# Output of a DFT surrogate for real and hypothetical materials

formula & space group & case & theory & remark & result \\
\hline
MgSe & P-3, no. 147 & - & ML-r2SCAN+rVV10 & - & mean lattice thermal conductivity with one isotope of each element at 300 K by the Boltzmann equation in r2SCAN 5.1 W/(m K) \\
amorphous Si55Zr40C5 at 2.691 g/cm³ & - & - & ML-r2SCAN+rVV10 & a learned potential made the glass & Young's modulus 153 GPa \\
LiZnInF6 (11-21) surface & P321, no. 150 & - & ML-r2SCAN & - & surface energy 0.67 J/m2 \\
Rb2AgAl3F12 & R-3m, no. 166 & - & ML-r2SCAN & - & mean electron mass 0.61 m_e \\
amorphous SiO2/HfO2 with an oxide layer of 50% Ho and 50% Pm & - & - & ML-r2SCAN & a learned potential made the glass; this method failed a lab check; the HfO2 is largely crystalline & threshold shift -0.452 V \\
Sn2RbIr2 & C2/m, no. 12 & - & ML-r2SCAN & - & predicted band gap 0.00 eV \\
a-Ta2O5–Y2O3–SiO2 (28.2 mol% Ta2O5, 24.4 mol% Y2O3, 47.3 mol% SiO2) & - & - & an ML model of a learned potential & - & density 5.32 g/cm³ \\
VO(SbO4) & P21/c & at 300 K & ML-r2SCAN+rVV10 & - & isotopically pure lattice thermal conductivity 6.5 W/(m K) \\